ML-r2SCAN+D3 gives Se-Sb-S-Si glass (12 at.% Sb, 8 at.% S and 7 at.% Si, balance Se) (remark: a learned potential made the glass) an estimated electronic band gap ignoring tail states of 1.42 eV. ML-LDA predicts that the (101) surface of Hf2Si (I4/mcm) has a workfunction of 3.67 eV.